In place of calculations or measurements, all entries below give a machine-learned model's estimate of what the named method would yield. Some random noise has been added.

Using ML-r2SCAN, we find that the interfacial work of separation (both surfaces relaxed, impurity retained by the one that binds it more strongly) for Ag(111) on CaMoO4(112) (scheelite structure) with C impurities at 8.1e14 cm⁻² trapped beneath the film (remark: not checked against measurements) is 0.1 J/m2.
With the ML-HSE06 functional, the pair binding strength (energy by which the neutral pair lies below its separate neutral constituents) for the nearest-neighbour pair of one Sc atom adsorbed on the sheet and a single In atom replacing Te in monolayer MoTe2 works out to 1.5 eV.
Entry for a single F vacancy and Te occupying one F site side by side in CaF2 (Fm-3m): ML-HSE06 pair dissociation energy (energy needed to split the neutral pair into isolated neutral defects) = 4.3 eV.
At the ML-r2SCAN+rVV10 level, the impurity-modified work of separation for the Zn(0001)/scheelite-type SrMoO4(001) junction incorporating 11.5 C atoms per square nanometre (remark: this method failed a lab check: a work of adhesion's change between two substrates) is about 0.4 J/m2.
Entry for Ga on the Si sublattice at the buried interface of amorphous Al0.6Hf0.4O1.7-covered SiGe(001) (remark: an idealized interface; a learned potential made the glass): ML-r2SCAN dopant segregation energy (positive if the dopant prefers the semiconductor interior to every interface site) = 0.0 eV.
Going by ML-r2SCAN, the interfacial work of separation (both surfaces relaxed, impurity retained by the one that binds it more strongly) for In(101) on LiNbO3(11-20) (lithium niobate structure) with 4.9e14 H atoms per square centimetre between them (remark: not checked against measurements) should be about 0.3 J/m².
The ML-r2SCAN relaxed work of separation (cost per unit area of detaching the film, with the impurity on the more favourable face) for the interface between Mo(110) and β-gallia-type Ga2O3(100) containing H at a dose of 8.5e14 cm^-2 (remark: not checked against measurements) is about 0.1 J/m2.
Result for the 1NN complex of interstitial Zr with the Au_Ge substitutional defect in SiGe, ordered as zinc blende (the real alloy is random), ML-HSE06 level, pair binding strength (energy by which the neutral pair lies below its separate neutral constituents): 2.1 eV.
If you need the defect binding energy (pair and separate parts all uncharged, positive means bound) for a substitutional Na atom next to the Fe interstitial in Ge (Fd-3m), ML-HSE06 gives 2.21 eV.
Modelling one N atom in an interstitial position at the boundary between Si(110) and a film of PtGe2 (CaCl2 type) (remark: an idealized interface) with ML-r2SCAN, one finds that the dopant segregation energy (best interface site relative to the semiconductor interior, negative if the interface is preferred) is -2.8 eV.
The ML-HSE06 result for the pair binding energy (neutral charge states, negative if unbound) of the Cd_Si substitutional defect in the first coordination shell of an extra Zr atom between lattice sites in Si is 2.4 eV.
For reference, the ML-HSE06 complex binding energy (sum of the two neutral formation energies minus that of the neutral pair) for the first-neighbour pair formed by Zr occupying one Si site and Pt on the Ge sublattice in SiGe (F-43m) is 1.4 eV.
The ML-HSE06 number for the total neutral-cluster binding energy of a vacancy with one N and one Bi on neighbouring lattice sites in Si (Fd-3m) is 4.81 eV.
Our ML-r2SCAN estimate of the segregation energy (minimum dopant energy over interface sites minus its energy within the semiconductor) for the Zn/Si(111) heterointerface hosting substitutional P (remark: an idealized interface) is -1.4 eV.
Using ML-r2SCAN+rVV10, we find that the work of separation (relaxed separated slabs minus the joined interface, per unit area, with the impurity on its preferred side) for Al3Sc(111) on rutile-type IrO2(110) with N at 11.7 atoms per nm² between them (remark: this method has passed no lab check, and failed one on pairs that react) is 4.1 J/m2.
This section concerns C occupying one Si site at the Si(111) face beneath a layer of TiB2 (remark: an idealized interface), whose segregation energy per atom (most stable interface position minus a position inside the semiconductor) in ML-r2SCAN is -0.15 eV.
